These calculated values have been blurred a little, so none is exact

The V_Ge-Li_i complex in germanium was studied in approximate DFT-HSE06 (remark: the atom fills the vacancy), where its pairing energy ((V_Ge-Li_i)^{×} formed from V_Ge′ + Li_i^{•}, positive means attraction) equals 0.69 eV.
Within approximate DFT-HSE06, the Sn_Hf-Cu_i complex in monoclinic hafnium oxide in P2_1/c is found to have a pairing energy (EF = Ev + Eg/2, positive means attraction) of 0.22 eV.
The Hf_Si-Na_i complex in alpha-quartz silica in P3_221 was studied in approximate DFT-HSE06, where its pairing energy ((Hf_Si-Na_i)^{•} formed from Hf_Si^{×} + Na_i^{•}, positive means attraction) equals 0.24 eV.
The Si_Ga-V_Ga complex in gallium nitride was studied in approximate DFT-HSE06, where its pairing energy (p-type limit, EF = Ev, positive means attraction) equals -0.01 eV.